Surrogate-model predictions for known or invented materials.

formula  symmetry  functional  result
Ag2As2O7  C2/m  ML-r²SCAN shifted to the HSE06 gap  predicted onset above band gap 0.137 eV
orthorhombic Mn$_{2}$SnO$_{5}$  Pnnm, No. 58  ML-r²SCAN+U  distance to the next conduction band of its spin 0.08 eV
Sm10NiBa2Ge2O22  P-3m1  ML-r²SCAN+U  distance to the next conduction band of its spin 0.11 eV
In0.1875Al0.125Ga0.6875As/AlAs on InP(001)  -  ML-HSE06+SOC  predicted second layer's gap 1.65 eV